compound & method & remark & electron barrier from the first layer into the second [eV] \\
\hline
Si0.53125Ge0.46875/In0.5Al0.5As on Si(001) & ML-HSE06 + spin-orbit coupling & this method failed a lab check & 0.09 \\
In$_{x}$Ga$_{1-x}$As (x = 0.6875)–In$_{x}$Al$_{1-x}$As (x = 0.5) heterointerface on a (001) In$_{0.875}$Ga$_{0.125}$Sb substrate & ML-HSE06 + spin-orbit coupling & this method failed a lab check & 0.58 \\
gallium arsenide–Hg$_{0.4375}$Zn$_{0.25}$Cd$_{0.125}$Mg$_{0.1875}$Se heterointerface on a (001) InP substrate & ML-HSE06 + spin-orbit coupling & this method failed a lab check & -0.44 \\
In$_{x}$Ga$_{1-x}$Sb (x = 0.1875)–Hg$_{0.1875}$Mg$_{0.8125}$Se$_{0.875}$Te$_{0.125}$ heterointerface on a (110) In$_{0.875}$Al$_{0.125}$As substrate & ML-HSE06 + spin-orbit coupling & this method failed a lab check & -0.20 \\
Al$_{0.0625}$Ga$_{0.9375}$As$_{0.5}$Sb$_{0.5}$–In$_{x}$Ga$_{1-x}$As (x = 0.375) heterointerface on a (001) InP substrate & ML-HSE06 + spin-orbit coupling & this method failed a lab check & -0.50 \\
In$_{0.625}$Al$_{0.375}$As$_{0.5}$Sb$_{0.5}$–In$_{0.4375}$Al$_{0.125}$Ga$_{0.4375}$As heterointerface on a (001) AlSb substrate & ML-HSE06 + spin-orbit coupling & this method failed a lab check & -0.53 \\
InP0.4375Sb0.5625/GaAs0.625Sb0.375 on InP(001) & ML-HSE06 + spin-orbit coupling & this method failed a lab check & 0.00 \\
GaAs$_{1-x}$P$_{x}$ (x = 0.0625)–Al$_{x}$Ga$_{1-x}$As (x = 0.25) heterointerface on a (001) GaAs substrate & ML-HSE06 + spin-orbit coupling & this method failed a lab check & 0.15 \\
Al$_{x}$In$_{1-x}$As (x = 0.25)–In$_{x}$Ga$_{1-x}$As (x = 0.0625) heterointerface on a (110) Ge substrate & ML-HSE06 + spin-orbit coupling & this method failed a lab check & 0.17 \\
ZnO/In0.3125Al0.625Ga0.0625N on Al0.1875Ga0.8125N(0001) & ML-HSE06 + spin-orbit coupling & this method failed a lab check & 0.12 \\
gallium arsenide–Al$_{x}$Ga$_{1-x}$As (x = 0.5625) heterointerface on a (001) AlAs substrate & ML-HSE06 + spin-orbit coupling & this method failed a lab check & 0.35 \\
indium arsenide–cadmium selenide heterointerface on a (001) GaSb substrate & ML-HSE06 + spin-orbit coupling & this method failed a lab check & 0.31 \\
In$_{0.3125}$Al$_{0.6875}$As$_{0.8125}$P$_{0.1875}$–AlAs$_{1-x}$P$_{x}$ (x = 0.9375) heterointerface on a (001) GaAs substrate & ML-HSE06 + spin-orbit coupling & this method failed a lab check & -0.48 \\
gallium antimonide–cadmium selenide heterointerface on a (001) GaSb substrate & ML-HSE06 + spin-orbit coupling & this method failed a lab check & -0.64 \\
GaAs$_{1-x}$P$_{x}$ (x = 0.125)–In$_{0.25}$Al$_{0.75}$As$_{0.375}$P$_{0.625}$ heterointerface on a (001) GaAs substrate & ML-HSE06 + spin-orbit coupling & this method failed a lab check & -0.02 \\
AlAs$_{1-x}$P$_{x}$ (x = 0.875)–GaAs$_{0.375}$P$_{0.3125}$Sb$_{0.3125}$ heterointerface on a (001) Al$_{0.1875}$Ga$_{0.8125}$As substrate & ML-HSE06 + spin-orbit coupling & this method failed a lab check & 0.54 \\
CdSe0.25Te0.75/Hg0.375Cd0.625S0.3125Te0.6875 on CdTe(110) & ML-HSE06 + spin-orbit coupling & this method failed a lab check & -0.56 \\
In$_{0.1875}$Al$_{0.125}$Ga$_{0.6875}$As–Al$_{0.3125}$Ga$_{0.6875}$As$_{0.875}$Sb$_{0.125}$ heterointerface on a (001) GaAs$_{0.5}$P$_{0.5}$ substrate & ML-HSE06 + spin-orbit coupling & this method failed a lab check & 0.20 \\
In$_{0.125}$Al$_{0.0625}$Ga$_{0.8125}$As–Al$_{0.125}$Ga$_{0.875}$As$_{0.8125}$P$_{0.1875}$ heterointerface on a (001) InP substrate & ML-HSE06 + spin-orbit coupling & this method failed a lab check & 0.23 \\
cadmium telluride–Hg$_{0.375}$Cd$_{0.625}$S$_{0.3125}$Te$_{0.6875}$ heterointerface on a (001) MgTe substrate & ML-HSE06 + spin-orbit coupling & this method failed a lab check & -0.72 \\
gallium arsenide–Zn$_{0.375}$Mg$_{0.625}$Se$_{0.875}$Te$_{0.125}$ heterointerface on a (001) InP substrate & ML-HSE06 + spin-orbit coupling & this method failed a lab check & 0.60 \\
Si$_{1-x}$Ge$_{x}$ (x = 0.71875)–Si$_{1-x}$Ge$_{x}$ (x = 0.03125) heterointerface on a (001) Ge substrate & ML-HSE06 + spin-orbit coupling & this method failed a lab check & -0.64 \\
Al$_{0.375}$Ga$_{0.625}$As$_{0.5625}$Sb$_{0.4375}$–Al$_{0.3125}$Ga$_{0.6875}$P$_{0.125}$Sb$_{0.875}$ heterointerface on a (001) In$_{0.625}$Ga$_{0.375}$As substrate & ML-HSE06 + spin-orbit coupling & this method failed a lab check & 0.25 \\
Al$_{x}$Ga$_{1-x}$As (x = 0.4375)–GaAs$_{1-x}$P$_{x}$ (x = 0.3125) heterointerface on a (110) GaAs substrate & ML-HSE06 + spin-orbit coupling & this method failed a lab check & -0.26 \\